Machine-learning estimates, not calculations

ML-predicted HSE06 run on rutile SnO2, B_Sn-Ca_Sn pair (remark: shallow levels aren't counted) finished: E(+1/0) − E_VBM = 0.59 eV
ML-predicted HSE06 run on quartz-type GeO2, Cu_i-H_i complex (remark: shallow levels aren't counted) finished: +3/+2 charge-state transition energy above the VBM = 0.63 eV
estimated HSE06 run on ceria (CeO2), one Hf atom in place of a host Ce atom with Sc at a site normally held by Ce as its nearest neighbour (remark: shallow levels aren't counted) finished: transition level above valence band (+1/0) = 0.9 eV
surrogate HSE06 run on 4H-SiC, substitutional Sn on the C site in the first coordination shell of a single P atom replacing C (remark: shallow levels aren't counted) finished: (+2/+1) level measured from the valence band maximum = 0.45 eV
ML-estimated HSE06 run on θ-Al2O3, P_Al substitution next to silicon in place of one oxygen atom (remark: shallow levels aren't counted) finished: thermodynamic charge transition level (+6/+4) from the valence band = 1.2 eV
ML-predicted HSE06 run on hexagonal La2O3, C on La's site next to In on La's site (remark: shallow levels aren't counted) finished: -5/-6 charge-state transition energy above the VBM = 5.01 eV
ML-predicted HSE06 run on Cu2O (Pn-3m), substitutional P on the Cu site with a single Fe atom replacing Cu as its nearest neighbour (remark: shallow levels aren't counted) finished: energy of the +2/+1 transition above the valence band top = 0.47 eV
ML-predicted HSE06 run on wurtzite GaN (P63mc), nearest-neighbour pair of one H atom in an interstitial position and Cu occupying one Ga site (remark: shallow levels aren't counted) finished: transition level above valence band (0/-1) = 1.01 eV
ML-predicted HSE06 run on zinc-blende CdTe, Ga on Cd's site next to interstitial Cu (remark: shallow levels aren't counted) finished: position of the +2/0 level above the VBM = 1.48 eV
ML-predicted HSE06 run on zinc-blende GaAs, complex of Ti on the Ga site and a vacancy on the As site (remark: shallow levels aren't counted) finished: E(0/-1) − E_VBM = 0.83 eV
ML-estimated HSE06 run on bixbyite In2O3 (Ia-3), nearest-neighbor pair of K replacing an In atom and Br in place of one O atom (remark: shallow levels aren't counted) finished: transition level above valence band (+1/-1) = 1.31 eV
estimated HSE06 run on SiGe, ordered as zinc blende (the real alloy is random), Se on Ge's site next to a vacancy of Ge (remark: shallow levels aren't counted) finished: thermodynamic charge transition level (+1/0) from the valence band = 0.19 eV
estimated HSE06 run on α-quartz SiO2, single Lu atom replacing Si next to Ga substituting for O (remark: shallow levels aren't counted) finished: transition level above valence band (+3/+2) = 1.01 eV
estimated HSE06 run on rock-salt MgO, B on the Mg site next to Zn in place of one Mg atom (remark: shallow levels aren't counted) finished: ε(+2/+1) referenced to the valence band edge = 0.78 eV
ML-predicted HSE run on rhombohedral lanthanum aluminate, Ga incorporated on the Al sublattice complexed with vanadium at an interstitial site (remark: shallow levels aren't counted) finished: double donor level (+2/+1) above Ev = 3.41 eV
surrogate HSE06 run on rutile (TiO2), H atom at an interstitial site beside an extra, interstitial C atom (remark: shallow levels aren't counted) finished: +5/+3 charge-state transition energy above the VBM = 2.13 eV